1. TlYTe$_2$ (10$\bar{1}$4) surface in R$\bar{3}$m, from the bulk band edges: ML-hybrid DFT (HSE06) ionization potential 4.06 eV
2. interface between NbB$_2$ and Si(111), with Al segregation: ML-r²SCAN with HSE06 band edges (remark: this method failed a lab check) electron barrier 0.56 eV
3. Bi$_2$Te$_3$(0001)/HfS$_3$(001) junction: ML-r²SCAN+rVV10 (remark: this method failed a lab check) work of separation 0.24 J/m²
4. C20H16ClNO in P-1: ML-hybrid DFT (HSE06) predicted band gap 3.39 eV
5. BaSi$_2$O$_5$ in C2/c, nitrogen at the oxygen position: ML-hybrid DFT (HSE06) (remark: further charges may be stable) transition level above valence band (+1/0) 0.86 eV
6. Ta$_2$O$_5$–Y$_2$O$_3$ glass (75 mol% Ta$_2$O$_5$, 25 mol% Y$_2$O$_3$): ML-r²SCAN with HSE06's shift (remark: a learned potential made the glass; this method failed a lab check) predicted Tauc gap 4.78 eV
7. Bi$_2$RuO$_6$ (100) surface in P4$_2$/mnm: ML-DFT (r2SCAN) surface energy 0.47 J/m²
8. MgAg2Zn6 in Immm, (123) surface: ML-RPBE adsorption energy of S by RPBE -1.05 eV
9. RhTe$_2$/1L WSSe (Se side down) contact: ML-r²SCAN+rVV10 unrelaxed work of separation 0.31 J/m²
10. Rh$_2$GeSb in Pmc2$_1$: ML-DFT (r2SCAN) plasma frequency 3.42 eV
11. Ba4GeO3 in R3: ML-DFT (r2SCAN) energy of formation -2.18 eV per atom
12. Zr2NbTe4 in C2/m: ML-hybrid DFT (HSE06) predicted band gap 0.00 eV
13. NiAu$_2$Sn$_4$ in C2/m: ML-DFT (r2SCAN) plasma frequency 5.93 eV
14. Si/In$_{0.125}$Al$_{0.125}$Ga$_{0.75}$As$_{0.9375}$Sb$_{0.0625}$ on Ge(001): ML-HSE06+SOC (remark: this method failed a lab check) electron barrier from the first layer into the second 0.64 eV
15. a-SiO$_2$/largely disordered BeHf interface: ML-DFT (r2SCAN) (remark: a learned potential made the glass) unrelaxed work of separation 3.49 J/m²
16. Be$_4$CdTe$_5$ (0001) surface in P3m1, from the bulk band edges: ML-r²SCAN+rVV10 ionization potential 4.42 eV
17. BeGeTe$_2$ in R$\bar{3}$m, lithium at the beryllium position: ML-hybrid DFT (HSE06) (remark: further charges may be stable) transition level above valence band (0/-1) 0.00 eV
18. Se$_{42}$As$_{41}$P$_{17}$ glass: ML-r²SCAN with HSE06's shift (remark: a learned potential made the glass; this method failed a lab check) predicted Tauc gap 1.33 eV
19. CsRbS in P4/nmm: ML-r²SCAN+rVV10 predicted band gap 2.56 eV
20. SrPt$_2$Al$_3$ in C2/m, Sr and Pt on each other's sites, charge: 0: ML-DFT (r2SCAN) energy to exchange two nearby atoms 3.93 eV
21. Y$_5$Ni$_2$Al in I4/mcm: ML-DFT (r2SCAN) plasma frequency 2.14 eV
22. SrSnO$_3$(001) (orthorhombic perovskite structure) with a Cu$_3$Au(111) overlayer: ML-r²SCAN+rVV10 with HSE06 band edges electron barrier 0.49 eV
23. GaRhP$_2$O$_8$ in C2/m: ML-r²SCAN+U predicted band gap 1.96 eV
24. KAu in I4$_1$/acd: ML-DFT (r2SCAN) predicted band gap 0.76 eV
25. TlInF$_4$ (100) surface in Pbcm: ML-DFT (r2SCAN) ionization potential 6.63 eV
26. FrUIn$_6$Te$_{17}$ in P31m, 300 K: ML-r²SCAN+rVV10 isotopically pure lattice thermal conductivity 0.55 W/(m K)
27. a-Y$_{0.9}$Ge$_{0.1}$O$_{1.55}$/4H-SiC interface: ML-r²SCAN with hybrid band edges (remark: a learned potential made the glass; this method failed a lab check) electron barrier 0.04 eV
28. film of Cu$_2$GeTe$_3$(010) on Mg$_3$P$_2$(100): ML-r²SCAN+rVV10 with HSE06 band edges (remark: this method failed a lab check) electron barrier 0.92 eV
29. Ba$_4$Ge$_3$O$_{10}$ (100) surface in Cmce, from the bulk band edges: ML-DFT (r2SCAN) ionization potential 6.02 eV
30. ZnF$_2$(110) (rutile structure) with a Pd(001) overlayer: ML-r²SCAN+rVV10 with HSE06 band edges electron barrier 1.85 eV
31. AgZn3InS5 in C2221: ML-DFT (r2SCAN) shear modulus 25.6 GPa
32. CuBe$_4$In$_3$P$_5$ in Imm2: ML-DFT (r2SCAN) predicted band gap 0.00 eV